These calculated values have been blurred a little, so none is exact

Calculations on the Ta_Hf substitutional defect and the Sr-on-Hf substitution on neighbouring sites in HfO2 (Pca21) with approximate HSE06 (remark: the host may rearrange around Sr_Hf–Ta_Hf(+1)) yield an energy of the +1/-1 transition above the valence band top of 1.03 eV.
With approximate HSE06, we obtain for Ge on the Si site next to a vacancy on the N site in β-Si3N4 a +3/+1 ionization level above the VBM of 0.27 eV.
Calculations on the nearest-neighbour configuration of S occupying one Ge site and the As-on-Ge substitution in Ge-I with approximate HSE06 (remark: at or just beyond a band edge in HSE06) yield a E_C − ε(+1/-1) of -0.27 eV.
Calculations on Mg on Si's site next to N on O's site in α-quartz SiO2 with approximate HSE06 (remark: Mg_Si–N_O can rearrange into a lower defect) yield a +2/+1 thermodynamic level (from VBM) of 1.96 eV.
With approximate HSE06, we obtain for a Sr atom occupying a La site in rhombohedral LaAlO3 a +1/0 ionization level above the VBM of 0.15 eV.
With approximate HSE06, we obtain for the B_Mg-V_O complex in MgO (Fm-3m) (remark: B_Mg–v_O can rearrange into a lower defect) a transition level below conduction band (+1/0) of 0.67 eV.
Calculations on Mg migration by the interstitial mechanism in SiGe (F-43m) (ordered zinc-blende, charge +2) with approximate r2SCAN yield a diffusion barrier (in all three dimensions) of 0.99 eV.
Calculations on Mg at a site normally held by Si and a single Mg atom replacing Si on neighbouring sites in 4H-SiC with approximate HSE06 (remark: Mg_Si–Mg_Si(-4) may not be converged; Mg_Si–Mg_Si can rearrange into a lower defect) yield a binding energy (positive if they attract) (Mg_Si(-2) + Mg_Si(-2) → Mg_Si–Mg_Si(-4)) of -2.17 eV.
With approximate HSE06, we obtain for a Si_Hf substitution beside phosphorus on the silicon site in zircon-type HfSiO4 (remark: P_Si–Si_Hf(-4) may not be converged; the host may rearrange around P_Si–Si_Hf(-4)) a binding energy (positive if they attract) (P_Si(-2) + Si_Hf(-2) → P_Si–Si_Hf(-4)) of 2.11 eV.
With approximate HSE06, we obtain for the O_C-Sn_C complex in C (Fd-3m) a +2/+1 level, VBM-referenced of -0.11 eV.
With approximate HSE06, we obtain for a single Ge atom replacing Al next to one Ga atom in place of a host Al atom in α-Al2O3 a transition level above valence band (+1/-1) of 5.72 eV.
Calculations on the 1NN complex of the In vacancy with Ga occupying one In site in bixbyite In2O3 (Ia-3) with approximate HSE06 yield a binding energy (positive if they attract) (between neutral defects) of 0.29 eV.
Calculations on the V_O defect in the first coordination shell of one Zr atom in place of a host Y atom in cubic Y2O3 with approximate HSE06 yield a binding energy (attraction positive) for Zr_Y(+1) + v_O(+1) → Zr_Y–v_O(+2) of -0.15 eV.
Calculations on Si-site B with an adjacent Si vacancy with charge -1 in Si (Fd-3m) (diamond-cubic, unpaired electrons: 2) with approximate r2SCAN yield a migration enthalpy (in all three dimensions) of 1.97 eV.
With approximate HSE06, we obtain for the 1NN complex of a single F atom replacing O with the La vacancy in hexagonal La2O3 (remark: the host may rearrange around F_O–v_La(+1); the host may rearrange around F_O–v_La(0); F_O–v_La can rearrange into a lower defect) a +1/0 level, VBM-referenced of 1.53 eV.
Calculations on mobile interstitial Be with charge +2 in Si2N2O (Cmc21) (orthorhombic) with approximate r2SCAN yield a long-range migration barrier (along [0 0 1]) of 1.14 eV.
Calculations on O on N's site next to Si on Ga's site in α-GaN with approximate HSE06 yield a +2/0 level relative to the VBM of 3.22 eV.
Calculations on the 1NN complex of a single F atom replacing O with In at a site normally held by Sn in rutile SnO2 (P42/mnm) with approximate HSE06 yield a charge transition level (+1/0) below the conduction band minimum of 2.28 eV.
With approximate r2SCAN, we obtain for As in interstitial configuration with charge +5 in Hf0.5Zr0.5O2 in hafnia's polar orthorhombic form, with Hf and Zr in alternate (001) planes an activation energy for migration (along [1 0 0]) of 2.48 eV.
Calculations on the W interstitial carrying total charge +3 in GeO2 (rutile, unpaired electrons: 1) with approximate r2SCAN yield a hopping barrier for long-range diffusion (along [0 0 1]) of 2.44 eV.
Calculations on interstitial Cr in charge state +1 in zinc-blende GaAs (unpaired electrons: 5) with approximate r2SCAN yield a migration barrier (in all three dimensions) of 0.92 eV.
With approximate HSE06, we obtain for Be substituting for Ga next to a Ga vacancy in zinc-blende GaSb (remark: Be_Ga–v_Ga(-1) may not be converged) a E_C − ε(-1/-2) of -0.27 eV.
Calculations on N on the P site paired with a H interstitial in ZB InP with approximate HSE06 (remark: at or just beyond a band edge in HSE06) yield a ε(0/-1) − E_V of 1.34 eV.
With approximate HSE06, we obtain for P on the Te site beside an Ag_Cd substitution in zinc-blende CdTe a fixed-charge binding energy (q = -2) of -0.41 eV.